Values estimated by a neural network

an ML model of a dielectric-dependent hybrid + spin-orbit coupling predicts that the AgTaO₃/Pb₀.₅Ba₀.₅HfO₃ heterojunction grown on KTaO₃(001) (remark: this method failed a lab check) has a conduction band step from AgTaO₃ to Ba₀.₅Pb₀.₅HfO₃ of 0.6 eV.

an ML model of a dielectric-dependent hybrid + spin-orbit coupling gives the BiIn₀.₅Sc₀.₅O₃/BiScO₃ heterojunction grown on SrTiO₃(001) (remark: this method failed a lab check) a conduction band step from BiSc₀.₅In₀.₅O₃ to BiScO₃ of 0.0 eV.

an ML model of a dielectric-dependent hybrid + spin-orbit coupling predicts that Sr0.5Pb0.5HfO3/Ca0.5Pb0.5ZrO3 on Ba0.5Pb0.5HfO3(001) (remark: this method failed a lab check) has a conduction band step from Sr₀.₅Pb₀.₅HfO₃ to Ca₀.₅Pb₀.₅ZrO₃ of 0.2 eV.

an ML model of a dielectric-dependent hybrid + spin-orbit coupling predicts that the PbTiO₃/YInO₃ heterojunction grown on KNbO₃(001) (remark: this method failed a lab check) has a conduction band step from PbTiO₃ to YInO₃ of 1.5 eV.

an ML model of a dielectric-dependent hybrid + spin-orbit coupling gives β-Al0.5In0.5GaO3/β-In0.25Ga1.75O3 on β-Al1.5Ga0.5O3(−201) (remark: this method failed a lab check) a conduction band step from β-Al₀.₅In₀.₅GaO₃ to β-In₀.₂₅Ga₁.₇₅O₃ of -0.1 eV.

an ML model of a dielectric-dependent hybrid + spin-orbit coupling predicts that the β-Ga₂O₃/β-AlGaO₃ heterojunction grown on β-Al₀.₇₅In₀.₂₅GaO₃(−201) (remark: this method failed a lab check) has a conduction band step from β-Ga₂O₃ to β-AlGaO₃ of 0.8 eV.

an ML model of a dielectric-dependent hybrid + spin-orbit coupling predicts that the β-Al₀.₂₅In₀.₅Ga₁.₂₅O₃/β-Al₁.₂₅In₀.₂₅Ga₀.₅O₃ heterojunction grown on β-Al₀.₇₅Ga₁.₂₅O₃(010) (remark: this method failed a lab check) has a conduction band step from β-Al₀.₂₅In₀.₅Ga₁.₂₅O₃ to β-Al₁.₂₅In₀.₂₅Ga₀.₅O₃ of 1.1 eV.

an ML model of a dielectric-dependent hybrid + spin-orbit coupling gives the LaLu₀.₂₅Sc₀.₇₅O₃/NaNbO₃ heterojunction grown on KNbO₃(001) (remark: this method failed a lab check) a conduction band step from LaSc₀.₇₅Lu₀.₂₅O₃ to NaNbO₃ of -3.2 eV.